Estimates, from a fitted model

Columns: ML-estimated melting point [K]; ML-estimated formation enthalpy [eV/atom]; ML-estimated room-temperature thermal conductivity [W/(m K)]; ML-estimated linear coefficient of thermal expansion [10⁻⁶/K]
CeSCl: 1671, -2.6, 1.4, 15.8
Er26Ni8Cd9: 1106, -0.38, 7.1, 13.7
CdAg2SnS4 (space group Pmn2_1, no. 31): 1168, -0.43, 0.9, 5.4
CsSn2I5: 645, -0.8, 0.37, 36.2
DyAl3: 1617, -0.45, 48, 15.2
Ba2Mg(NdO2)6: 2160, -3.5, 1.7, 11.7
Si3Ni5: 1448, -0.49, 21, 13.1
VSnGe: 1210, -0.13, 2.8, 13.8
As7Ru3: 1493, -0.38, 14, 8.1
Cs3PtBr5: 825, -1.5, 0.46, 40.6
Na2Se2O7: 681, -1.2, 2.0, 27.6
EuHF: 1335, -2.5, 3.0, 19.5
ordered Na0.75Li0.25I: 801, -1.5, 0.9, 50.3
Er2Si2Mo2WO13: 1767, -2.9, 3.9, 6.4
Co7Sn: 1509, -0.02, 39, 12.1
Cs9AgBi4Se11: 929, -1.0, 0.29, 27.3